Q: What does ML-r2SCAN+rVV10 give for Ge₁₄Si₄₃Se₄₃ glass (at.%) (remark: a learned potential made the glass)?
A: The Young's modulus is 40.6 GPa.

Task: estimate the ML-r2SCAN+U result for RbPdF4·H2S (C2/c) (remark: without LO-TO splitting).
Answer: highest zone-center phonon frequency 3380 cm-1

Q: What does ML-DFT (r2SCAN) give for BaRhSi2 (Pnma)?
A: The plasma frequency is 2.74 eV.

Q: What does ML-GW (G0W0@r2SCAN) give for Bi₃Ga₃Ti₂La₂O₁₆ (P1̄)?
A: The predicted band gap is 4.40 eV.

Task: estimate the ML-r2SCAN+rVV10 result for PdC₂O₄·3H₂O (Pcca).
Answer: predicted band gap 2.16 eV

Q: What does ML-DFT (r2SCAN) give for In₃PtSc₃Ge₂ (P6̄2m)?
A: The phonon-limited resistivity at 300 K is 71 μΩ cm.

Task: estimate the ML-DFT (r2SCAN) result for Al₃Ba₃Si₂ (Cmcm).
Answer: formation energy -0.38 eV/atom

Q: What does ML-HSE06 with spin-orbit coupling give for CrKO₃F (Cc)?
A: The predicted band gap is 4.42 eV.

Q: What does ML-DD-RSH-CAM give for Li on Mg's site in MgAu2F8 (P21/c) (remark: further charges may be stable)?
A: The transition level above valence band (0/-1) is 2.55 eV.

Q: What does ML-r2SCAN+rVV10 give for Fm3̄m Rh (100)/P4/nmm LaOF (101) (remark: this method failed a lab check)?
A: The work of separation is 1.26 J/m².

Q: What does ML-DFT (r2SCAN) give for the (10-1) surface of Sc13Bi2 (P-1)?
A: The surface energy is 1.10 J/m2.

Task: estimate the ML-DFT (r2SCAN) result for a neutral Fe vacancy in ScFe2Y (Fm-3m) (Fe-rich).
Answer: formation energy 0.18 eV

Task: estimate the ML-DFT (r2SCAN) result for Mo₂Zn₄Zr₂N₇ (P4̄m2).
Answer: shear modulus 101 GPa

Task: estimate the ML-hybrid DFT (HSE06) result for a Pt_Si center in SiS₂ (P2₁/c) (remark: further charges may be stable).
Answer: transition level above valence band (0/-1) 2.09 eV

Q: What does ML-r2SCAN+rVV10 give for InSr₂O₃Br (P4/nmm)?
A: The hole mass is 0.98 m_e.

Q: What does ML-hybrid DFT (HSE06) give for MoMg₂CaN₄ (Pmn2₁)?
A: The predicted band gap is 4.03 eV.

Q: What does an ML model of the study of a defect (r2SCAN, against HSE06's band edges) give for a Cr_Ga center in AlGa₂Sb₃ (I4̄m2) (remark: further charges may be stable)?
A: The defect's formation energy in mid-gap, under the growth that favours it is 1.34 eV.

Task: estimate the ML-r2SCAN+rVV10 with HSE06 band edges result for P63/mmc Hf(0001) on P2/c LuTaO4(010) (remark: this method failed a lab check).
Answer: electron barrier 0.94 eV

Task: estimate the ML-r2SCAN+rVV10 with HSE06 band edges result for a P6₃/mmc Cr₂AlC (0001) contact to R3̄m TlSbTe₂ (0001) (remark: this method failed a lab check).
Answer: electron barrier -0.23 eV

Task: estimate the ML model of a dielectric-dependent hybrid + SOC result for a Sr₀.₅Ca₀.₅Zr₀.₂₅Ti₀.₇₅O₃/BiSc₀.₇₅Ga₀.₂₅O₃ heterostructure, coherently strained to (001)-oriented BiAlO₃ (remark: this method failed a lab check).
Answer: hole barrier from the first layer into the second -1.29 eV

Q: What does ML-r2SCAN+rVV10 give for Sn₅₃As₄₇ glass (at.%) (remark: a learned potential made the glass)?
A: The formation energy is 0.02 eV/atom.

Task: estimate the ML-DFT (r2SCAN) result for a neutral Li vacancy in LiBa3TaO6 (C2/c) (Li-rich).
Answer: formation energy 4.28 eV

Task: estimate the ML-r2SCAN+D3 result for Te₇₅As₂₅ glass (remark: a learned potential made the glass).
Answer: formation energy 0.12 eV/atom

Task: estimate the ML-DFT (r2SCAN) result for CuMg₁₁Sr (C2/m).
Answer: plasma frequency 4.82 eV

Task: estimate the ML-RPBE result for the (111) BiCuPd₂ surface (Fm3̄m).
Answer: adsorption energy of H by RPBE -0.06 eV

Task: estimate the ML-r2SCAN+rVV10 result for the (011) Bi₂B₇Sb₇Se₁₂S₁₂ surface (Imm2) (from the bulk band edges).
Answer: ionization energy 5.67 eV

Task: estimate the ML-r2SCAN with HSE06's shift result for Ge₂₂As₁₅Te₄₆S₁₇ glass (at.%) (remark: a learned potential made the glass; this method failed a lab check).
Answer: predicted Tauc gap 0.77 eV

Task: estimate the ML-r2SCAN+U result for AlFeCa₂O₅ (P2₁/m).
Answer: shear modulus 73 GPa

Q: What does ML-HSE06 with spin-orbit coupling where it matters, averaged at 300 K, over all directions give for CdRaF₄ (P2/m) (carriers: holes)?
A: The mean hole mass in HSE06 is 3.20 mₑ.

Task: estimate the ML-DFT (r2SCAN) result for In₁₉As₃₁P₁₄Se₃₆ glass (at.%) (remark: a learned potential made the glass).
Answer: static dielectric constant 16.9

Task: estimate the ML-r2SCAN with hybrid band edges result for an amorphous Ta₀.₇Y₀.₃O₂.₂/Si gate stack (remark: a learned potential made the glass; this method failed a lab check).
Answer: electron barrier 0.90 eV

Task: estimate the ML-DFT (r2SCAN) result for Zn₃O₉Se₂ (Cmcm).
Answer: mean electron effective mass 0.41 m_e